# Approximate values from a learned model

ScMgPt4Ga2 (space group R-3m) was studied in ML-r2SCAN, where its resistivity times mean free path along worst axis equals 16.0 ×10⁻¹⁶ Ω m².